Learned estimates of DFT results for known or invented materials:

ML-r2SCAN run on K9Sm3Ge12O32F2 (space group P-1, triclinic) finished: ΔHf = -2.27 eV/atom
ML-r2SCAN run on NbNi3Pd2 (space group Cmmm, orthorhombic) finished: plasma frequency ωp = 3.37 eV
ML-r2SCAN run on La2RhPt3Si4 (space group P-4m2, tetragonal) finished: estimated band gap = 0.00 eV
ML-HSE06 with spin–orbit coupling run on GaAs1−xPx (x = 0.0625)/Zn0.9375Cd0.0625S0.8125Te0.1875 heterojunction, strained to InP (001) (remark: this method failed a lab check) finished: valence band discontinuity ΔEv (positive if higher in the first layer) = 0.72 eV
ML-r2SCAN run on amorphous Si19.9La9.9Ta4.5O65.8 (remark: a learned potential made the glass) finished: static relative permittivity εr = 10.5
ML-HSE06 with spin–orbit coupling run on AlP1−xSbx (x = 0.3125)/InxGa1−xP (x = 0.4375) heterojunction, strained to GaAs (001) (remark: this method failed a lab check) finished: conduction band discontinuity ΔEc (positive if higher in the second layer) = 0.24 eV
ML-r2SCAN run on ScZnGa5 (space group P4/mmm, tetragonal) finished: modulus of rigidity = 22.3 GPa
ML-r2SCAN+rVV10 with HSE06 band edges run on IrO2(110) contact to 1L-arsenene (remark: this method failed a lab check) finished: n-type Schottky barrier height = 0.66 eV